Estimated by a model fitted to DFT

{"compound": "monoclinic Ta2O5(110)/cubic Li2Se(110)", "method": "ML-estimated r²SCAN+rVV10", "work of separation [J/m²]": 0.93}
{"compound": "cubic Co2MnSi(110)/cubic Si(100)", "method": "ML-estimated r²SCAN+rVV10", "remark": "this method failed a lab check: work of separation", "work of separation [J/m²]": 3.29}
{"compound": "D03 Fe3Al(110)/monoclinic Gd3BiO3(100)", "method": "ML-estimated r²SCAN+rVV10", "remark": "this method failed a lab check: work of separation", "work of separation [J/m²]": 2.28}
{"compound": "Ta(110)–NbB(010) interface", "method": "ML-estimated r²SCAN+rVV10", "remark": "this method has passed no lab check, and failed one on pairs that react", "work of separation [J/m²]": 4.76}